Si1−xGex (x = 0.53125)/Si heterojunction, strained to Si0.25Ge0.75 (001) by ML-HSE06 with spin–orbit coupling (remark: this method failed a lab check) → Ev(first layer) - Ev(second layer) 0.3 eV
AlSb/In0.1875Al0.375Ga0.4375Sb heterojunction, strained to In0.25Al0.75As (001) by ML-HSE06 with spin–orbit coupling (remark: this method failed a lab check) → Ev(first layer) - Ev(second layer) -0.4 eV
In0.5625Ga0.4375As0.875P0.125/InxAl1−xP (x = 0.75) heterojunction, strained to InP (001) by ML-HSE06 with spin–orbit coupling (remark: this method failed a lab check) → Ev(first layer) - Ev(second layer) 0.4 eV
HgxZn1−xS (x = 0.5625)/Ge heterojunction, strained to GaAs (001) by ML-HSE06 with spin–orbit coupling (remark: this method failed a lab check) → Ev(first layer) - Ev(second layer) -1.4 eV
In0.5625Ga0.4375As0.3125P0.6875/In0.125Al0.5625Ga0.3125As0.375Sb0.625 heterojunction, strained to In0.5625Ga0.4375P (110) by ML-HSE06 with spin–orbit coupling (remark: this method failed a lab check) → Ev(first layer) - Ev(second layer) -0.8 eV
Al0.0625Ga0.9375As0.5Sb0.5/In0.1875Al0.8125As0.375Sb0.625 heterojunction, strained to In0.75Al0.25As (110) by ML-HSE06 with spin–orbit coupling (remark: this method failed a lab check) → Ev(first layer) - Ev(second layer) 0.2 eV
CdxMg1−xTe (x = 0.375)/InxAl1−xSb (x = 0.8125) heterojunction, strained to CdSe0.625Te0.375 (001) by ML-HSE06 with spin–orbit coupling (remark: this method failed a lab check) → Ev(first layer) - Ev(second layer) -1.2 eV
AlP/In0.25Al0.25Ga0.5P heterojunction, strained to In0.5625Al0.4375P (001) by ML-HSE06 with spin–orbit coupling (remark: this method failed a lab check) → Ev(first layer) - Ev(second layer) -0.3 eV
In0.5Ga0.5As0.25P0.75/InxGa1−xP (x = 0.75) heterojunction, strained to GaAs (001) by ML-HSE06 with spin–orbit coupling (remark: this method failed a lab check) → Ev(first layer) - Ev(second layer) 0.1 eV
MgS1−xSex (x = 0.8125)/Zn0.3125Cd0.6875Se0.875Te0.125 heterojunction, strained to InP (110) by ML-HSE06 with spin–orbit coupling (remark: this method failed a lab check) → Ev(first layer) - Ev(second layer) -1.2 eV
In0.625Al0.1875Ga0.1875Sb/HgxMg1−xTe (x = 0.5) heterojunction, strained to CdS0.625Te0.375 (001) by ML-HSE06 with spin–orbit coupling (remark: this method failed a lab check) → Ev(first layer) - Ev(second layer) 0.7 eV
Zn0.75Mg0.25Se/Si0.25Ge0.75 on Si0.25Ge0.75(001) by ML-HSE06 with spin–orbit coupling (remark: this method failed a lab check) → Ev(first layer) - Ev(second layer) -1.5 eV
Si1−xSnx (x = 0.09375)/Si1−xGex (x = 0.21875) heterojunction, strained to Si0.75Ge0.25 (001) by ML-HSE06 with spin–orbit coupling (remark: this method failed a lab check) → Ev(first layer) - Ev(second layer) 0.1 eV
Hg0.25Mg0.75Se0.6875Te0.3125/AlSb heterojunction, strained to GaSb (110) by ML-HSE06 with spin–orbit coupling (remark: this method failed a lab check) → Ev(first layer) - Ev(second layer) -1.2 eV
InxGa1−xAs (x = 0.875)/In0.125Al0.6875Ga0.1875As0.875P0.125 heterojunction, strained to GaAs (001) by ML-HSE06 with spin–orbit coupling (remark: this method failed a lab check) → Ev(first layer) - Ev(second layer) 0.7 eV
In0.375Ga0.625N/AlN on GaN(10−10) by ML-HSE06 with spin–orbit coupling (remark: this method failed a lab check) → Ev(first layer) - Ev(second layer) 1.0 eV
Al0.25Ga0.75Sb/In0.1875Al0.8125As0.5Sb0.5 on InP(001) by ML-HSE06 with spin–orbit coupling (remark: this method failed a lab check) → Ev(first layer) - Ev(second layer) 0.7 eV
InxGa1−xAs (x = 0.375)/ZnSe heterojunction, strained to GaAs (001) by ML-HSE06 with spin–orbit coupling (remark: this method failed a lab check) → Ev(first layer) - Ev(second layer) 1.1 eV
InxAl1−xP (x = 0.9375)/In0.5Al0.5As0.3125Sb0.6875 heterojunction, strained to InP (001) by ML-HSE06 with spin–orbit coupling (remark: this method failed a lab check) → Ev(first layer) - Ev(second layer) -1.0 eV
AlxGa1−xAs (x = 0.3125)/Al0.125Ga0.875As0.75P0.25 heterojunction, strained to GaAs (001) by ML-HSE06 with spin–orbit coupling (remark: this method failed a lab check) → Ev(first layer) - Ev(second layer) 0.0 eV
InxAl1−xP (x = 0.8125)/In0.0625Al0.1875Ga0.75As0.8125Sb0.1875 heterojunction, strained to InP (001) by ML-HSE06 with spin–orbit coupling (remark: this method failed a lab check) → Ev(first layer) - Ev(second layer) -0.7 eV
In0.6875Al0.3125As0.8125P0.1875/InAs on InP(001) by ML-HSE06 with spin–orbit coupling (remark: this method failed a lab check) → Ev(first layer) - Ev(second layer) -0.3 eV
Si0.90625Ge0.09375/Si0.96875Sn0.03125 on Si0.875Sn0.125(001) by ML-HSE06 with spin–orbit coupling (remark: this method failed a lab check) → Ev(first layer) - Ev(second layer) 0.0 eV
InxAl1−xSb (x = 0.0625)/AlxGa1−xAs (x = 0.3125) heterojunction, strained to Ge (110) by ML-HSE06 with spin–orbit coupling (remark: this method failed a lab check) → Ev(first layer) - Ev(second layer) 1.0 eV